{"compound": "Ba2GeSe4", "space_group": "Fd-3m", "system": "Sr on Ba's site", "method": "an ML model of the study of a defect (r²SCAN+rVV10, against HSE06's band edges)", "remark": "further charges may be stable", "formation energy of the defect with the Fermi level at mid-gap, under growth conditions that favour it [eV]": 0.15}
{"compound": "CoMg₆O₇", "space_group": "R3̄", "method": "ML-r²SCAN, quasi-harmonic to first order", "average linear CTE at 300 K (r2SCAN) [10⁻⁶/K]": 10.6}
{"compound": "Cmc21 BaMgF4(010) on P63/mmc AgAlO2(10-10)", "method": "ML-r²SCAN+rVV10 with HSE06 band edges", "E_v(film) - E_v(substrate) [eV]": -4.15}
{"compound": "Pt₄Bi₂Ni", "space_group": "P6₃/mmc", "method": "ML-r²SCAN", "estimated band gap E_g [eV]": 0.00}
{"compound": "RbAgUSe3", "space_group": "P42/m", "method": "ML-r²SCAN+rVV10", "average electron effective mass [m_0]": 5.6}
{"compound": "Ga₃Co", "space_group": "P4₂/mnm", "system": "Co–Ga exchange defect, charge: 0", "method": "ML-r²SCAN", "total energy change on exchanging the positions of two nearby atoms [eV]": 2.01}
{"compound": "ZrBaSeS₂", "space_group": "P4/mmm", "system": "Co atom occupying a Ba lattice site", "method": "an ML model of the study of a defect (r²SCAN+rVV10, against HSE06's band edges)", "remark": "further charges may be stable", "formation energy of the defect with the Fermi level at mid-gap, under growth conditions that favour it [eV]": 2.17}
{"compound": "Al₃PdSr₂", "space_group": "P6̄m2", "method": "ML-r²SCAN", "shear modulus μ [GPa]": 23.3}
{"compound": "CsPd2Se2", "space_group": "I4/mmm", "method": "ML-r²SCAN", "estimated band gap E_g [eV]": 0.00}
{"compound": "CsScSiO4", "space_group": "Pnma", "system": "(101) surface", "method": "ML-r²SCAN", "ionization potential [eV]": 4.36}
{"compound": "1L SnSe₂ in contact with VN(100)", "method": "ML-r²SCAN+rVV10 with HSE06 band edges", "remark": "this method failed a lab check", "φ_Bn [eV]": 0.04}
{"compound": "ScInB₂O₆", "space_group": "R3̄", "system": "S atom occupying an O lattice site", "method": "ML-r²SCAN with HSE06 band edges", "remark": "further charges may be stable", "transition level ε(+/0) measured from the VBM [eV]": 1.66}